{"compound": "Nb2CuIn2", "space_group": "Immm", "system": "(100) surface", "method": "ML-r2SCAN+rVV10", "E_surf [J/m²]": 1.76}
{"compound": "Sc2In4S9", "space_group": "P-3c1", "method": "ML-r2SCAN meta-GGA", "average electron effective mass [mₑ]": 0.98}